ML-r2SCAN predicts that Li3AlO3 (lithium aluminum oxide) (C2221, #20) has a vibrational free energy (100 K) of 84 meV/atom.
ML-r2SCAN+rVV10 predicts that Sr8Te3Se2S3 (C2) has a vibrational free energy (100 K) of 17 meV/atom.